Estimates for ideal, clean interfaces

TaN(11-20) [P-6m2]/cubic ScNi2(110) stack / estimated r2SCAN+rVV10 / work of interfacial separation: 4.2 J m-2
Cmcm YSi(010) on P42/mnm Ti2N(110) / estimated r2SCAN+rVV10 / work of interfacial separation: 2 J m-2
hexagonal Tc(10-10)/trigonal Ag2BaS2(0001) stack / estimated r2SCAN+rVV10 (remark: this method failed a lab check: work of separation) / work of interfacial separation: 1.8 J m-2
cubic Ni(100)/monoclinic TaSb2(20-1) stack / estimated r2SCAN+rVV10 / work of interfacial separation: 2.9 J m-2
tetragonal PbTiO3(100)/monoclinic Ca3WO6(001) stack / estimated r2SCAN+rVV10 / work of interfacial separation: 2.9 J m-2
cubic MgPd(110)/rhombohedral Y2C(0001) stack / estimated r2SCAN+rVV10 / work of interfacial separation: 2.4 J m-2
cubic ThN(110)/tetragonal V8N(100) stack / estimated r2SCAN+rVV10 / work of interfacial separation: 3.2 J m-2
hexagonal Zr(0001)/hexagonal La10Si8O3(10-10) stack / estimated r2SCAN+rVV10 / work of interfacial separation: 2.6 J m-2